Estimates, from a fitted model

For each compound: ML-estimated Knoop hardness [HV]; ML-estimated volume per atom [Å^3]; ML-estimated coefficient of thermal conductivity [W/(m K)]
Al₀.₇Ga₀.₃P | 768 20.4 27
Pt0.84Rh0.16 | 80 14.88 49
Sc₂GaB₂Ir₅ | 1300 13.20 18
Mg0.85Ge0.15 | 220 21.9 28
P0.273V1.547Co0.08Cr0.07Mn0.03O3 | 1200 10.58 3.7
Ti0.9W0.1C | 3200 10.42 30
Ga₂As₃ | 614 22.4 5.4
Rh₃C | 586 11.96 22
Pd₀.₇Pt₂.₃ | 77 14.91 59
LaHo2NbSe7 | 300 23.9 0.65
Cr₄GaAs₃ | 430 15.41 3.4
VAu | 300 15.20 23
Ga₄SiO₄ | 714 14.98 4.2
La₃Ho₂TaWO₁₃ | 699 13.96 1.4
Co2.85Ru0.15B | 1100 9.61 10
YSi₂Cu₂ | 516 15.70 56
neodymium orthoantimonate (NdSbO₄) | 700 13.46 4.8
NdEuAgS₃ | 190 23.6 1.2
Sc₃SiGa | 900 19.94 2.9
NbGdZr | 200 24.2 11
Pt₀.₉Rh₀.₁ | 90 14.89 52
Ba2CdF6 | 160 16.42 1.8
Si₂Ru | 1300 13.81 17
TiNb₄Se₈ | 500 20.3 1.8
Ba₀.₇₅Cd₀.₂₅F₂ | 170 17.39 1.8
CeCaTlTe₃ | 150 34.7 0.8
Ta₀.₈V₀.₂C | 3500 10.74 26
trigonal Fe₃₁Ge₁₂ (P321) | 450 12.34 11
Hf₀.₆Zr₀.₄C₀.₈₇ | 2100 13.34 35
cubic Ti₀.₉₆Nb₀.₀₄C (Fm3̄m) | 3100 10.61 40
YbCo₄ | 290 13.89 21
Nb3Pd0.04Pt0.96C | 1000 14.75 12